Surrogate-model predictions

| Crystal | Symmetry | System | Functional | Result |
|---|---|---|---|---|
| monoclinic HfO2 | P21/c | As on Hf's site next to N on O's site | ML-HSE06 | pairing energy (isolated defects minus complex) for (As_Hf–N_O)•••••• formed from As_Hf• + N_O••••• -0.01 eV |
| 4H-SiC | P63mc | Cl on C's site next to interstitial Cl | ML-estimated HSE06 | pairing energy (isolated defects minus complex) for (Cl_C–Cl_i)′ formed from Cl_C× + Cl_i′ 1.29 eV |